Estimates only: a machine-learned model predicted what each named method would give, and no value below is a calculation or measurement. Some random noise has been added.

Using estimated r2SCAN, we find that the segregation energy (negative when the best interface site is more stable than a site inside the semiconductor) for an interface between TiIr3 (relaxed from COD 1523588) and Si(001) containing an extra Mo atom between lattice sites (remark: an idealized interface) is -1.99 eV.
Estimated r2SCAN predicts the segregation energy (negative when the best interface site is more stable than a site inside the semiconductor) for a single Cl interstitial at the plane of contact between Ru (hcp) and Si(110) (remark: an idealized interface) to be about -2.1 eV.
The estimated r2SCAN data give the interfacial segregation energy (energy at the preferred interface site, taking the semiconductor interior as zero) for the C_i defect at the interface of AuGa2 on SiGe(001) (remark: an idealized interface) as -1.52 eV.
The predicted interface segregation energy (referenced to the dopant inside the semiconductor, negative if the best interface site attracts it) for one Mg atom in place of a host Si atom located at the Si(110)/Sr5Ge3 (relaxed from COD 8101451) boundary (remark: an idealized interface), using estimated r2SCAN, is -3.15 eV.
Density functional theory with estimated r2SCAN puts the dopant segregation energy for the Rh2Ge/SiGe(001) heterointerface hosting the Pd_i defect (remark: an idealized interface) at -1.53 eV.
Estimated minimum segregation energy (interface minus semiconductor interior, at the most favourable site) for interstitial S at the interface of V5Si3 (relaxed from COD 1539602) on SiGe(110) (remark: an idealized interface) (estimated r2SCAN): about -3.1 eV.
Evaluating the interface segregation energy for As at a site normally held by Ge at an interface site in the Ru (hcp)/Ge(110) stack (remark: an idealized interface) with estimated r2SCAN gives -1.32 eV.
For the YIr/Si(001) interface with a substitutional Te atom (remark: an idealized interface), the estimated r2SCAN segregation energy (energy change on moving the dopant from inside the semiconductor to its most stable interface site) is -2.24 eV.
As for the Sb-on-Ge substitution placed at the CoSi-on-Ge(111) interface (remark: an idealized interface), the segregation energy (negative when the best interface site is more stable than a site inside the semiconductor) with estimated r2SCAN comes out at about -1.2 eV.
For interstitial O at the interface of Si(111) with an overlayer of TiAl (remark: an idealized interface), the estimated r2SCAN minimum segregation energy (interface minus semiconductor interior, at the most favourable site) is -1.0 eV.
Based on estimated r2SCAN, the interfacial dopant segregation energy for the Cu2As (relaxed from COD 1527863)/Si(001) heterointerface hosting an extra Zr atom between lattice sites (remark: an idealized interface) is estimated at about -2.0 eV.
Within estimated r2SCAN, the interfacial dopant segregation energy for NiZn (relaxed from COD 1538139) on Si(001) with one F atom in an interstitial position at the interface (remark: an idealized interface) comes to -1.79 eV.
What does estimated r2SCAN give for the bulk-to-interface segregation energy of an interstitial Pt atom in the interfacial region of ZrCu5/Si(111) (remark: an idealized interface)? about -2.66 eV.
Estimated r2SCAN predicts the best-site segregation energy for the TiAl (L10)/SiGe(110) heterointerface hosting Ta at an interstitial site (remark: an idealized interface) to be about -2.19 eV.
For the interface segregation energy for the In_Si substitutional defect at the boundary between SiGe(001) and a film of La (remark: an idealized interface), the estimated r2SCAN value is about -1.1 eV.
Property: energy of segregation (dopant at the optimal interface site minus dopant in the semiconductor); system: the Na_i defect where NiSi2 (fluorite type) meets SiGe(001) (remark: an idealized interface); estimated r2SCAN value: -1.2 eV.
Turning to Ge occupying one Si site at the buried interface of W-covered Si(111) (remark: an idealized interface), the estimated r2SCAN energy of segregation (dopant at the optimal interface site minus dopant in the semiconductor) amounts to 0.1 eV.
